formula	method	rigid work of separation [J m⁻²]
monolayer arsenene on NbC(100)	ML-r2SCAN+rVV10	0.82
monolayer SnO on MoSi2(110)	ML-r2SCAN+rVV10	1.30
1L-MoSSe (Se side down)/Ti3C2Cl2	ML-r2SCAN+rVV10	0.29
1L-arsenene/purple plague (111)	ML-r2SCAN+rVV10	0.78
1L-MoSSe (Se side down)/rhodium(110)	ML-r2SCAN+rVV10	1.57
1L-ZrS3/rhenium(0001)	ML-r2SCAN+rVV10	3.40
1L-phosphorene/zinc(10-10)	ML-r2SCAN+rVV10	0.51
1L-ZrS3/titanium(11-20)	ML-r2SCAN+rVV10	6.86
1L-Sb2Te3/ruthenium(11-20)	ML-r2SCAN+rVV10	4.24
1L-HfS2/nickel(111)	ML-r2SCAN+rVV10	1.34
1L-WSSe (Se side down)/rhodium(110)	ML-r2SCAN+rVV10	1.41
monolayer MoS2 on NbS2	ML-r2SCAN+rVV10	0.32
1L-GaTe/titanium diselenide	ML-r2SCAN+rVV10	0.25
monolayer ZrNCl on Bi(01-12)	ML-r2SCAN+rVV10	0.25
monolayer SnO on CoSi2(111)	ML-r2SCAN+rVV10	1.21
1L-PtTe2/zirconium(10-10)	ML-r2SCAN+rVV10	3.16
monolayer PbI2 on ZrSiS	ML-r2SCAN+rVV10	0.23
1L-Bi2Se3/antimony(0001)	ML-r2SCAN+rVV10	0.29
1L-GaTe/nickel(111)	ML-r2SCAN+rVV10	1.14
1L-GaTe/arsenic(01-12)	ML-r2SCAN+rVV10	0.28
1L-GaTe/indium(101)	ML-r2SCAN+rVV10	0.34
1L-ZrSe3/nickel disilicide (110)	ML-r2SCAN+rVV10	0.72
1L-ZrS3/molybdenum(100)	ML-r2SCAN+rVV10	5.80
1L-PtSe2/aluminum(100)	ML-r2SCAN+rVV10	0.62
1L-GaS/AuIn2(111)	ML-r2SCAN+rVV10	0.28
1L-GaTe/tantalum carbide (100)	ML-r2SCAN+rVV10	0.56
1L-WSe2/zirconium silicon sulfide	ML-r2SCAN+rVV10	0.31
monolayer HfSe2 on Pt3Sn(111)	ML-r2SCAN+rVV10	0.82
1L-MoS2/niobium nitride (100)	ML-r2SCAN+rVV10	1.23
1L-PbI2/nickel disilicide (111)	ML-r2SCAN+rVV10	0.24
1L-GeS/palladium(111)	ML-r2SCAN+rVV10	2.32
1L-arsenene/lead(100)	ML-r2SCAN+rVV10	0.35